Estimated by a model fitted to DFT

{"compound": "4H-SiC", "system": "H_i defect immediately neighbouring an interstitial Cl atom", "method": "ML-predicted HSE06", "charge-neutral pair binding energy [eV]": 3.42}
{"compound": "monoclinic HfO2", "space_group": "P21/c", "system": "interstitial N next to Ba at a site normally held by Hf", "method": "estimated HSE06", "binding energy for Ba_Hf(0) + N_i(+3) → Ba_Hf–N_i(+3) [eV]": 1.14}